Estimates, from a fitted model

Columns: ML-estimated enthalpy of formation [eV/atom]; ML-estimated characteristic Debye temperature [K]; ML-estimated volume per atom [Å³]; ML-estimated bulk modulus [GPa]
Ni₃Sn₅Pt₂ is -0.42 267 18.0 130
Hf₂Dy₂Te₇S₂₈ [C2/c, no. 15] is -0.54 201 26 22
Pr₂FeBO₆ is -3.05 459 11.7 170
C₂MnN₃ is -0.03 388 12.7 56
Sr₂DyTaO₆ is -3.48 427 14.2 150
BiS₀.₉₄Se₀.₀₆I is -0.40 136 30 23
Cr₂Ge₂Tb is -0.49 318 17.5 100
Sc₃CoO₆ [R3̄, no. 148] is -3.27 636 11.0 200
HoTe₁₃ is -0.21 157 33 27
Sc₆SiTe₁₁ is -1.19 217 29 40
HoBrO is -3.29 234 19.9 47
Tl5WO4N is -0.96 125 21 28
InCl₃ (indium trichloride) is -1.40 166 27 13
LaCoS₃ is -1.50 317 19.3 77
BaRb₂Br₂F₁₀ is -2.16 176 18.6 21
Hg(HO)₂ [P3̄m1, no. 164] is -0.75 177 11.5 29